{"compound": "Fm-3m BaO(100) on P2/c InTaO4(110)", "method": "ML-r2SCAN+rVV10 with HSE06 band edges", "CBO (BaO relative to InTaO4) [eV]": -0.3}
{"compound": "P3121 GeO2(10-10) on Pnma BaI2(001)", "method": "ML-r2SCAN+rVV10 with HSE06 band edges", "CBO (GeO2 relative to BaI2) [eV]": -0.9}
{"compound": "Amm2 BaTiO3 (100)/Fm-3m SrO (100) interface", "method": "ML-r2SCAN+rVV10 with HSE06 band edges", "CBO (BaTiO3 relative to SrO) [eV]": -1.2}
{"compound": "Pnma Ca2SiO4(100) on I-42d CuGaS2(101)", "method": "ML-r2SCAN+rVV10 with HSE06 band edges", "CBO (Ca2SiO4 relative to CuGaS2) [eV]": 2.0}